Surrogate-model predictions

ML-estimated HSE06 predicts that S hopping between interstitial positions in 3C-SiC (singly positive) has a migration barrier of 1.94 eV.